Estimates, from a fitted model

Columns: ML-estimated elastic constant C12 [GPa]; ML-estimated melting temperature T_m [kelvin]; ML-estimated elastic modulus E [gigapascals]; ML-estimated total thermal conductivity [W/m·K]; ML-estimated atomic volume Ω [Å³]
LuSCl, 23.1, 1631, 49.9, 3.94, 25.5
Pm-3m BaNaF3, 31.2, 1281, 75, 2.71, 15.60
Zr₀.₂₂₂₅Hf₀.₆₆₇₅B₂, 64, 3477, 526, 92, 9.87
CaCr4Al8, 31.1, 1554, 157, 6.7, 16.08
Nb0.4Mo0.6, 151, 2518, 246, 125, 16.38
FeMg₀.₃₇Nb₀.₆₃O₃, 132, 1650, 164, 2.68, 10.85
K3YbF6, 17.1, 1265, 51, 2.11, 18.36
rhombohedral Yb₄Sr₃O₉ (R3, No. 146), 64, 2427, 150, 2.79, 14.99
MgGe₂, 42.8, 896, 67, 10.7, 21.4
Ni₀.₂₅Ir₀.₇₅, 242, 2077, 417, 72, 13.44
P63/mmc Ir6Y, 203, 2420, 295, 23.1, 16.40
CdLa₂Se₄, 47.0, 1625, 59, 1.25, 27.9
Pb₀.₅₉Sr₀.₄₁Ti₀.₉₉₅Ca₀.₀₀₅O₃, 104, 1670, 171, 2.33, 12.34
Au₄Eu₃, 39.1, 1274, 54, 11.6, 25.5
Zr0.8Sm0.2, 54, 1564, 80, 11.6, 24.9
Ga₂Ni, 86, 1051, 116, 73, 14.82
Pb₀.₄In₀.₆Ir, 123, 1507, 152, 11.8, 18.86
Mo₃Sb₅.₂₆Te₁.₇₄, 72, 1485, 157, 4.19, 22.4
AlZn2, 54, 765, 100, 78, 15.51
Nb₃Ge₇, 72, 1692, 278, 15.0, 16.37
P-62m LiNdAl, 26.7, 1027, 57, 5.3, 23.5
La3Fe2Cl15, 19.2, 759, 33.1, 1.19, 25.8
N₀.₉₇O₀.₀₃, 2.68, 86.8, 3.98, 1.65, 18.67
Ir₃Sb₇, 67, 1611, 187, 11.7, 22.5